Machine-learning estimates, not calculations

* polar orthorhombic HfO2 (space group Pca21), Fe_i-Hf_O complex: ML-HSE (remark: shallow levels aren't counted) (3-/4-) thermodynamic transition level above the valence band edge 5.7 eV
* monoclinic ZrO2, N_i-Mg_Zr complex: estimated HSE (remark: shallow levels aren't counted) (3-/4-) thermodynamic transition level above the valence band edge 4.14 eV
* 4H-SiC, Sc_C-Be_Si complex: ML-predicted HSE complex binding energy for (Be_Si-Sc_C)× formed from Be_Si′ + Sc_C• (positive if bound) 3.21 eV
* cubic Y2O3 (space group Ia-3), Ag on Y's site next to P on Y's site: ML-estimated HSE (remark: shallow levels aren't counted) (2+/1+) thermodynamic transition level above the valence band edge 0.98 eV
* beta-Si3N4, Zr_Si-P_N complex: ML-HSE complex binding energy for Fermi energy at the valence band edge (positive if bound) 1.64 eV
* rutile TiO2 (space group P42/mnm), Mo_i migration, q=+3: ML-estimated r²SCAN migration barrier 1.82 eV
* diamond cubic Si (space group Fd-3m), Bi_Si-Al_Si complex: ML-estimated HSE complex binding energy for neutral defects (positive if bound) 1.78 eV
* 2H-MoS2 (space group P63/mmc), Lu on Mo's site next to Sc on Mo's site: ML-estimated HSE complex binding energy for (Lu_Mo-Sc_Mo)′′ formed from Lu_Mo′ + Sc_Mo′ (positive if bound) -0.36 eV
* wurtzite AlN (space group P63mc), Si on Al's site next to interstitial vanadium (V, which isn't a vacancy): surrogate HSE complex binding energy for (Si_Al-vanadium_i)′′ formed from Si_Al′ + vanadium_i′ (positive if bound) 1.63 eV
* wurtzite GaN, N_i-I_N complex: estimated HSE complex binding energy for (I_N-N_i)•• formed from I_N•• + N_i× (positive if bound) -0.71 eV
* rutile GeO2 (space group P42/mnm), Cl_i-Al_Ge complex: ML-HSE complex binding energy for (Al_Ge-Cl_i)× formed from Al_Ge′ + Cl_i• (positive if bound) 0.89 eV
* Ga2O3 (space group C2/m), La migration by the vacancy mechanism, β-phase, on Ga's site, paired with a vacancy of Ga, charge -3: ML-predicted r²SCAN migration barrier 2.28 eV
* rutile SnO2 (space group P42/mnm), Ga_Sn-B_Sn complex: ML-estimated HSE (remark: shallow levels aren't counted) (2+/1+) thermodynamic transition level above the valence band edge 0.07 eV
* Ni (space group Fm-3m), B migration by the vacancy mechanism, fcc, on Ni's site, paired with a vacancy of Ni: estimated r²SCAN migration barrier 1.17 eV
* wurtzite ZnO, H_i-Zr_Zn complex: estimated HSE complex binding energy for Fermi energy at the conduction band edge (positive if bound) -0.37 eV
* Ga1 In1 O4 Zn1 (space group P2/m), Sn_In-As_Zn complex, modeled as an ordered alloy: estimated HSE (remark: shallow levels aren't counted) (4+/3+) thermodynamic transition level above the valence band edge 1.43 eV
* quartz (SiO2) (space group P3221), Zr_Si-Sr_Si complex: surrogate HSE (remark: shallow levels aren't counted) (2+/1+) thermodynamic transition level below the conduction band edge 7.24 eV
* HfSiO4 (space group I41/amd), Ga on O's site next to W on Si's site: ML-predicted HSE (remark: shallow levels aren't counted) (5+/3+) thermodynamic transition level above the valence band edge 1.92 eV
* wurtzite BeO (space group P63mc), Cr_i migration, q=+2: surrogate r²SCAN migration barrier 1.64 eV
* C (space group Fd-3m), B on C's site next to Pd on C's site: ML-estimated HSE complex binding energy for (B_C-Pd_C)′′′ formed from B_C′ + Pd_C′′ (positive if bound) -1.78 eV
* CuAu-I ordered InGaAs2 (space group P-4m2), Be_In-Al_Ga complex, modeled as an ordered alloy: ML-estimated HSE complex binding energy for neutral defects (positive if bound) -0.01 eV
* BN (space group F-43m), Be on B's site next to Mn on B's site: ML-predicted HSE (remark: shallow levels aren't counted) (1+/0) thermodynamic transition level above the valence band edge 1.4 eV
* alpha-Al2O3 (space group R-3c), Ge on Al's site next to interstitial Cr: estimated HSE complex binding energy for (Ge_Al-Cr_i)•• formed from Ge_Al• + Cr_i• (positive if bound) -0.29 eV
* alpha-SnO, Lu_Sn-Li_Sn complex: ML-predicted HSE complex binding energy for (Li_Sn-Lu_Sn)× formed from Li_Sn′ + Lu_Sn′ + 2 h⁺ (positive if bound) 0.26 eV